P63/mmc Pt2Si3(0001) on Pnma YScO3(001), fit 2
functional: ML-r²SCAN+rVV10 with HSE06 band edges
remark: this method failed a lab check
barrier height ΦBn: 2.6 eV

orthorhombic Ge2Pd3Se8 (Pbam), selenium vacancy
functional: ML-DD-RSH-CAM
remark: further charges may be stable
E(+/0) - E_VBM: 0.3 eV

tetragonal Ti2Pt2AuSb (titanium platinum gold antimonide) (I-42d), at T = 300 K
functional: ML-DFT-r2SCAN
lattice thermal conductivity without isotope scattering: 9 W m-1 K-1

rhombohedral Mg-Ti-Ni-Bi compound MgTiNi2Bi2 (R3m)
functional: ML-DFT-r2SCAN
static dielectric constant κ: 31